Within ML-r2SCAN+rVV10, Ba4Se3Te (Cmmm, No. 65) (T = 300 K) is found to have an ω at 50% κph accumulation of 43.6 1/cm. BaO10Ta2V2 (Fdd2, No. 43) (T = 300 K) was studied in ML-r2SCAN+U, where its ω at 50% κph accumulation equals 53.6 1/cm. Cl6LiPuRb (P-31c, No. 163) (T = 300 K) was studied in ML-r2SCAN+U+rVV10, where its ω at 50% κph accumulation equals 23.7 1/cm. Within ML-r2SCAN, AlO6SeY (P4_2nm, No. 102) (T = 300 K) is found to have an ω at 50% κph accumulation of 85.6 1/cm. Within ML-r2SCAN, BrCa2N (R-3m, No. 166) (T = 300 K) is found to have an ω at 50% κph accumulation of 82.8 1/cm. F2OSn (C2, No. 5) (T = 300 K) was studied in ML-r2SCAN+rVV10, where its ω at 50% κph accumulation equals 52.5 1/cm. ClGdO3Se (Pnma, No. 62) (T = 300 K) was studied in ML-r2SCAN, where its ω at 50% κph accumulation equals 40.5 1/cm. BaSrTe4 (P4/nbm, No. 125) (T = 300 K) was studied in ML-r2SCAN+rVV10, where its ω at 50% κph accumulation equals 34.6 1/cm. Y8Mg4Sn3PdO24 (P-1) (at 300 K) was studied in ML-r2SCAN, where its ω at 50% κph accumulation equals 57.2 1/cm. Be4WO7 (F-43m) (at 300 K) was studied in ML-r2SCAN, where its ω at 50% κph accumulation equals 95 1/cm. O9Rh2Se3 (P6_3/m, No. 176) (T = 300 K) was studied in ML-r2SCAN, where its ω at 50% κph accumulation equals 43.0 1/cm. Within ML-r2SCAN+rVV10, AsMgPRa2 (Cmc2_1, No. 36) (T = 300 K) is found to have an ω at 50% κph accumulation of 29.9 1/cm. Within ML-r2SCAN+U, MnTi2O6 (Pbcn) (at 300 K) is found to have an ω at 50% κph accumulation of 92 1/cm. Within ML-r2SCAN+rVV10, Ag2SeSiTe3Zn (Cm, No. 8) (T = 300 K) is found to have an ω at 50% κph accumulation of 25.1 1/cm. F2Zn (P3_121, No. 152) (T = 300 K) was studied in ML-r2SCAN, where its ω at 50% κph accumulation equals 45.5 1/cm. Br15Cr2In2K4Pu (P6_3/mmc, No. 194) (T = 300 K) was studied in ML-r2SCAN+U+rVV10, where its ω at 50% κph accumulation equals 19.2 1/cm.